Approximate values from a learned model for real and hypothetical materials.

hexagonal Er₂FeIr₃(101̄1) surface in P6₃/mmc
functional: an ML model of the study of adsorption in HSE06 (starting from r²SCAN's structures)
HSE06 adsorption energy of H: -1.00 eV

YP in Fm-3m, (100) surface
functional: ML-RPBE
RPBE adsorption energy of H: 0.73 eV